Estimates, from a fitted model

Columns: ML-estimated lattice constant a [angstroms]; ML-estimated coefficient of thermal conductivity [W/(m K)]; ML-estimated volume per atom [Å³]; ML-estimated Debye temperature [kelvin]
KCl0.04Br0.96 [Fm-3m], 6.9 2.9 35.8 171
CaEu2PdO5 [P4/mbm], 7.0 3.7 13.12 363
Pr3Bi5O12 [I-43m], 10.9 1.3 16.83 279
Ca2.63Al0.37O4 [Fd-3m], 9.3 3.5 13.42 560
TmPS4 [I4_1/acd], 10.5 2.1 22.4 268
Ti10Ga6N [P-31m], 7.3 3.9 15.52 418
Rb2SnF6 [P-3m1], 5.85 2.3 16.84 219
RbAlTl2F6 [Fm-3m], 7.7 0.8 17.44 218
Li0.29Nd0.71TiO3 [R-3c], 5.95 2.0 11.68 527
Ba2InNbMo0.02N0.3636O5.6964 [Fm-3m], 7.9 2.5 14.26 437
Y0.2La0.2Pr0.2Dy0.194Tb0.006Yb0.2B6 [Pm-3m], 4.91 34 10.13 662
Mn2.9Sn0.1O4 [I4_1/amd], 7.6 4.3 10.97 479
Pd0.7Pt0.3 [Fm-3m], 4.13 65 14.82 266